{"compound": "amorphous Al2O3-HfO2-ZrO2-Ta2O5 (molar ratio 29.9:47.6:16.3:6.1)", "method": "ML-r2SCAN+rVV10", "remark": "a learned potential made the glass", "ΔE_f [eV/atom]": -3.44}
{"compound": "amorphous Sb18Te82", "method": "ML-r2SCAN+rVV10", "remark": "a learned potential made the glass", "ΔE_f [eV/atom]": 0.07}
{"compound": "amorphous Mo40Ni38Al22", "method": "ML-DFT (r2SCAN)", "remark": "a learned potential made the glass", "ΔE_f [eV/atom]": -0.05}
{"compound": "amorphous O32Y31Co25Zr12", "method": "ML-DFT (r2SCAN)", "remark": "a learned potential made the glass", "ΔE_f [eV/atom]": -1.84}